Surrogate-model predictions

Formula  Functional  Remark  Result
L12 ScRh3(100) grown on TaN(10-10) [P-6m2]  ML-estimated r2SCAN+rVV10  -  separation work 3.09 J/m2
cubic Co3O4(100) grown on orthorhombic PdSe2(001)  ML-estimated r2SCAN+rVV10  -  separation work 0.95 J/m2
MgCu2-type ScNi2(110) grown on body-centered cubic Nb(100)  ML-estimated r2SCAN+rVV10  -  separation work 4.64 J/m2
cubic GaAs(100) grown on cubic AlP(111)A  ML-estimated r2SCAN+rVV10  -  separation work 1.2 J/m2
P6/mmm YSi2(10-11) on P-6m2 InSe(0001)  ML-estimated r2SCAN+rVV10  this method failed a lab check: work of separation  separation work 0.32 J/m2
body-centered cubic Nb(100) grown on tetragonal FePd(101)  ML-estimated r2SCAN+rVV10  -  separation work 3.74 J/m2
hexagonal Mg(0001) grown on tetragonal Ca4As2O(101)  ML-estimated r2SCAN+rVV10  this method failed a lab check: work of separation  separation work 0.83 J/m2
NaCl-type HgPo(110) grown on cubic BaS(100)  ML-estimated r2SCAN+rVV10  this method failed a lab check: work of separation  separation work 0.51 J/m2
Pm-3m Ti3AlC(100) on F-43m BP(100)  ML-estimated r2SCAN+rVV10  this method failed a lab check: work of separation  separation work 3.82 J/m2
Ir(001) on Ti-ended Ti2AlC(0001) (211 MAX structure)  ML-estimated r2SCAN+rVV10  this method has passed no lab check, and failed one on pairs that react  ideal work of separation (W_sep) 6.98 J/m2
Pmc21 AlGaN2(100) [wurtzite (11-20)] on F-43m CdSe(110)  ML-estimated r2SCAN+rVV10  -  separation work 0.69 J/m2
I4/mmm Mn2Au(001) on Fm-3m NaCl(100)  ML-estimated r2SCAN+rVV10  this method failed a lab check: work of separation  separation work 0.42 J/m2
face-centered cubic Rh(110) grown on cubic LaZn(110)  ML-estimated r2SCAN+rVV10  -  separation work 4.23 J/m2
tetragonal NdOBr(001) grown on rhombohedral AgScO2(01-12)  ML-estimated r2SCAN+rVV10  -  separation work 0.36 J/m2
Pnnm PtGe2(010) on I-42d AgGaS2(101)  ML-estimated r2SCAN+rVV10  this method failed a lab check: work of separation  separation work 1.03 J/m2
body-centered cubic Mo(111) grown on orthorhombic NiGe(101)  ML-estimated r2SCAN+rVV10  -  separation work 3.85 J/m2